Neural-network predictions for possibly hypothetical materials

* glassy SiCN:H (37 at.% Si, 16 at.% C, 14 at.% N and 33 at.% H, 2.032 g/cc): ML-r²SCAN (remark: a learned potential made the glass) DC dielectric constant 6.49
* amorphous Co67Al19Ba14 oxide: ML-r²SCAN (remark: a learned potential made the glass) DC dielectric constant 12.2